Estimates for ideal, clean interfaces

Compound  Method  Remark  Work of separation (WoS) [J m⁻²]
Pm-3m NbRh3(111) on Pm-3m ErMg(111)  ML-r2SCAN+rVV10  -  3.79
orthorhombic Ag3Sn (100)/hexagonal thulium (10-11) interface  ML-r2SCAN+rVV10  -  2.59
orthorhombic Y3Ge5 (011)/orthorhombic chrome carbide (001) interface  ML-r2SCAN+rVV10  -  3.1
cubic ZrRh3 (100)/tetragonal copper zinc germanium selenide (001) interface  ML-r2SCAN+rVV10  this method failed a lab check: work of separation  2.42
tetragonal CuAu (110)/cubic gallium arsenide (111)A interface  ML-r2SCAN+rVV10  this method failed a lab check: work of separation  1.47
Fm-3m Au(111) on Immm LiC(011)  ML-r2SCAN+rVV10  this method failed a lab check: work of separation  1.01
Fd-3m PrMg2(111) on Pm-3m ErMg(110)  ML-r2SCAN+rVV10  -  1.88
cubic niobium (100)/cubic sodium fluoride (100) interface  ML-r2SCAN+rVV10  this method failed a lab check: work of separation  1.05
P42/mnm RuO2(110) on Cmcm NiB(110)  ML-r2SCAN+rVV10  -  2.12
hexagonal zirconium (0001)/orthorhombic YGe (010) interface  ML-r2SCAN+rVV10  -  3.2
cubic Co2MnSi (111)/trigonal praseodymium(III) oxide (01-11) interface  ML-r2SCAN+rVV10  this method failed a lab check: work of separation  2.04
tetragonal indium sulfide (001)/hexagonal gallium nitride (11-20) interface  ML-r2SCAN+rVV10  -  1.46